Surrogate-model predictions for possibly hypothetical materials.

[an ML model of a dielectric-dependent hybrid+SOC] interface of KTaxSb1−xO3 (x = 0.5) with PbHfO3, pseudomorphic on BaSn0.5Ge0.5O3(001) (remark: this method failed a lab check): conduction-band offset (second layer minus the first layer) = -0.37 eV
[an ML model of a dielectric-dependent hybrid+SOC] interface of SrxCa1−xHfO3 (x = 0.5) with Ca0.5Pb0.5Hf0.75Ti0.25O3, pseudomorphic on BiScO3(001) (remark: this method failed a lab check): conduction-band offset (second layer minus the first layer) = -1.53 eV
[an ML model of a dielectric-dependent hybrid+SOC] interface of BaxPb1−xTiO3 (x = 0.5) with BiScO3, pseudomorphic on PbSnO3(001) (remark: this method failed a lab check): conduction-band offset (second layer minus the first layer) = 0.92 eV
[an ML model of a dielectric-dependent hybrid+SOC] interface of β-AlxIn1−xGaO3 (x = 0.75) with β-Al1.25In0.25Ga0.5O3, pseudomorphic on β-Ga2O3(001) (remark: this method failed a lab check): conduction-band offset (second layer minus the first layer) = 0.23 eV